Surrogate-model predictions

crystal, space group, system, theory, remark, result
theta-Al2O3, C2/m, interstitial Cu next to interstitial F, surrogate DFT-HSE06, -, complex binding energy (positive if bound) for neutral defects 5.69 eV
rock-salt MgO, -, In_Mg-Be_Mg pair, ML-predicted DFT-HSE06, -, "complex binding energy (positive if bound) for n-type limit, EF = Ec 0.84 eV"
InGaZnO4, "P2/m, #10", "H diffusing interstitially, ordered crystalline, 1- charge state", surrogate DFT-r2SCAN, -, migration barrier 0.78 eV
molybdenite (MoS2), "P63/mmc, #194", N_S-B_Mo pair, estimated DFT-HSE06, -, complex binding energy (positive if bound) for B_Mo[0] + N_S[0] → (B_Mo–N_S)[0] 0.38 eV
bixbyite In2O3, -, C_i-C_In pair, surrogate DFT-HSE06, shallow levels aren't counted, trap level Et − Ev (1+/0) 2.54 eV
diamond cubic Si, Fd-3m, Bi on Si's site next to interstitial Cr, ML-estimated DFT-HSE06, shallow levels aren't counted, trap level Et − Ev (2+/1+) 0.53 eV
ferroelectric orthorhombic HfO2, -, O_i-As_Hf pair, ML-DFT-HSE06, -, complex binding energy (positive if bound) for neutral defects 1.43 eV
beta-Si3N4, -, V_N-Ta_Si pair, ML-DFT-HSE06, shallow levels aren't counted, trap level Et − Ev (2+/1+) 1.42 eV
wurtzite AlN, P63mc, Lu on Al's site next to Ti on Al's site, estimated DFT-HSE06, -, complex binding energy (positive if bound) for Lu_Al[0] + Ti_Al[0] → (Lu_Al–Ti_Al)[0] 0.15 eV
ZnSe, "F-43m, #216", "W diffusing interstitially, zinc-blende, 2+ charge state", estimated DFT-r2SCAN, -, migration barrier 0.86 eV
anatase TiO2, -, Zn_Ti-N_O pair, ML-estimated DFT-HSE06, -, complex binding energy (positive if bound) for N_O[5+] + Zn_Ti[2-] → (N_O–Zn_Ti)[3+] 2.01 eV
BN, "F-43m, #216", "Pt diffusing interstitially, zinc-blende, neutral charge state", ML-DFT-r2SCAN, -, migration barrier 1.55 eV
monoclinic ZrO2, -, Sc_Zr-Mn_Zr pair, ML-DFT-HSE06, -, complex binding energy (positive if bound) for neutral defects 0.8 eV
zinc-blende SiGe, "F-43m, #216", "vanadium in an interstitial position neighboring O in an interstitial position, ordered alloy phase", estimated DFT-HSE06, shallow levels aren't counted, trap level Et − Ev (2+/1+) 0.16 eV
cassiterite (SnO2), -, N_O-N_O pair, surrogate DFT-HSE06, -, complex binding energy (positive if bound) for N_O[0] + N_O[2+] → (N_O–N_O)[2+] 2.69 eV
bixbyite Sc2O3, -, Cu_i-V_O pair, ML-predicted DFT-HSE06, -, complex binding energy (positive if bound) for V_O[0] + Cu_i[1-] → (V_O–Cu_i)[1-] 1.25 eV
hexagonal GeO2, -, P_O-N_O pair, ML-predicted DFT-HSE06, shallow levels aren't counted, trap level Et − Ev (4+/3+) 0.61 eV
YF3, Pnma, "Se migration by the vacancy mechanism, orthorhombic, on F's site, paired with a vacancy of F, charge 0", estimated DFT-HSE06, -, migration barrier 1.44 eV
HfSiO4, I41/amd, "vacancy of Hf next to interstitial vanadium (V, which isn't a vacancy)", surrogate DFT-HSE06, -, complex binding energy (positive if bound) for V_Hf[0] + vanadium_i[3+] → (V_Hf–vanadium_i)[3+] 2.96 eV
beta-Ga2O3, -, N_O-B_Ga pair, estimated DFT-HSE06, shallow levels aren't counted, trap level Et − Ev (1+/0) 1.92 eV
InGaAs2, "P-4m2, #115", "B diffusing interstitially, ordered zinc-blende, 3+ charge state", estimated DFT-HSE06, -, migration barrier 1.26 eV
hexagonal GaN, -, Se_N-As_N pair, estimated DFT-HSE06, shallow levels aren't counted, trap level Et − Ev (2+/1+) 0.29 eV
YOF, R-3m, "Nb migration by the vacancy mechanism, rhombohedral, on Y's site, paired with a vacancy of Y, charge -1", ML-estimated DFT-HSE06, -, migration barrier 3.43 eV
3C-SiC, -, P_Si-Ca_C pair, ML-predicted DFT-HSE06, shallow levels aren't counted, trap depth Ec − Et (1+/0) 1.2 eV
HfZrO4, "Pc, #7", "P_Zr-C_Zr pair, ordered alloy phase", surrogate DFT-HSE06, -, complex binding energy (positive if bound) for neutral defects 1.32 eV
zinc-blende GaAs, F-43m, Cl on As's site next to Zn on Ga's site, ML-DFT-HSE06, shallow levels aren't counted, trap level Et − Ev (1+/1-) 1.28 eV
WS2, "P63/mmc, #194", "vanadium diffusing interstitially, bulk 2H, 2+ charge state", ML-predicted DFT-r2SCAN, -, migration barrier 1.28 eV
NiSi, "Pnma, #62", "migration of the Co_Si–V_Si pair, orthorhombic", ML-predicted DFT-r2SCAN, -, migration barrier 1.78 eV
zinc-blende CdTe, -, Co_i-Ga_Cd pair, estimated DFT-HSE06, shallow levels aren't counted, trap level Et − Ev (2+/0) 1.48 eV
wurtzite ZnO, P63mc, Y on Zn's site next to Y on Zn's site, ML-predicted DFT-HSE06, -, complex binding energy (positive if bound) for neutral defects -0.44 eV
rhombohedral LaAlO3, "R-3c, #167", Sr_Al-Sn_La pair, ML-predicted DFT-HSE06, -, "complex binding energy (positive if bound) for n-type limit, EF = Ec 0.25 eV"
diamond-cubic Ge, "Fd-3m, #227", Te_Ge-Ga_Ge pair, surrogate DFT-HSE06, -, complex binding energy (positive if bound) for neutral defects 1.58 eV